# ML estimates for real and hypothetical materials

- Ga3I2Sr3 (Cmcm): ML-DFT-r2SCAN plasma frequency 1.87 eV
- HfNTa (P4/nmm): ML-DFT-r2SCAN plasma frequency 5.33 eV
- Ag3MgZn2 (P4/mmm): ML-DFT-r2SCAN plasma frequency 8.36 eV
- AlMg5Ni6 (Immm): ML-DFT-r2SCAN plasma frequency 5.51 eV
- C2GeV3 (P63/mmc): ML-DFT-r2SCAN plasma frequency 3.94 eV
- ordered Mo2.5W0.5Ge (P63mc): ML-DFT-r2SCAN plasma frequency 4.47 eV
- Ga9Ru2Y3 (Immm): ML-DFT-r2SCAN plasma frequency 2.59 eV
- Ni2Pd4Te (P4/mmm): ML-DFT-r2SCAN plasma frequency 3.71 eV
- CuScSnW3 (F-43m): ML-DFT-r2SCAN plasma frequency 3.06 eV
- La2InNiPt3Rh4 (R-3m): ML-DFT-r2SCAN plasma frequency 2.85 eV
- OP2S3Sc6 (C2/m): ML-DFT-r2SCAN plasma frequency 3.34 eV
- Au10Ca7In7TiZn8 (Pc): ML-DFT-r2SCAN plasma frequency 3.20 eV